Properties predicted by machine learning for real and hypothetical materials.

Sr2TiGe2O8 (P4bm), neutral Sr vacancy, Sr-rich | ML-r²SCAN | ΔEf 10.74 eV